compound, symmetry, case, theory, remark, result
platinum tungsten selenide (PtWSe3), #166, (0001) surface, ML-r²SCAN+rVV10, -, E_surf 0.19 J/m²
MgSe (magnesium selenide), #216, -, "ML-r²SCAN, quasi-harmonic to first order", -, mean linear thermal expansion coefficient at 300 K from r2SCAN 5.8 ×10⁻⁶ K⁻¹
I4/mmm Pt2Si(112) on R-3m RbErO2(0001), -, -, ML-r²SCAN+rVV10 with HSE06 band edges, this method failed a lab check; 4f levels left out, n-type barrier height 4.39 eV
Mg3Al2Ge3, Pnma, (101) surface, ML-r2SCAN meta-GGA, -, E_surf 0.77 J/m²
SrTiO3/PbHf0.5Ge0.5O3 on Ba0.5Sr0.5TiO3(001), -, -, an ML model of a dielectric-dependent hybrid+SOC, this method failed a lab check, conduction band offset Ec(PbHf0.5Ge0.5O3) − Ec(SrTiO3) 0.29 eV
potassium barium bismuth oxide (KBa4Bi3O), #140, (100) surface, ML-r2SCAN meta-GGA, -, E_surf 0.41 J/m²
WAg2Se4 (2L), -, -, ML-r²SCAN+rVV10, this method failed a lab check, work of separation 0.280 J/m²
Ta16Ga9Si7C, #194, -, ML-PBEsol+SOC, -, resistivity ρ at 300 K 87 μΩ-cm